Rough figures, taken from calculations and perturbed at random.

Modelling a v_Sc center in cubic Sc2O3 with approximate HSE06, one finds that the metastable (−/2−) double acceptor level below the conduction band is about 4.29 eV.
The approximate HSE06 data give the metastable (−/2−) double acceptor level below the conduction band for the N_O-F_i associate in monoclinic HfO2 (remark: N_O–F_i can rearrange into a lower defect) as about 3.4 eV.
In the case of La on Hf's site next to P on Si's site in HfSiO4 (I41/amd), the metastable (−/2−) double acceptor level below the conduction band from approximate HSE06 is 2.14 eV.
Next is the F_i-O_i associate in zincblende Si0.5Ge0.5 (chemically ordered alloy), where approximate HSE06 puts the metastable (0/−) acceptor level below the conduction band at 1.16 eV.
Our approximate HSE06 estimate of the metastable (2+/+) double donor level below the conduction band for the Ga_Zn-v_O associate in InGaZnO4 (P2/m, monoclinic, chemically ordered alloy) is 1.67 eV.
In the case of the Mg_Hf-S_O associate in m-HfO2 (remark: Mg_Hf–S_O(+6) may not be converged), the metastable (6+/5+) transition level below the conduction band from approximate HSE06 is 2.69 eV.
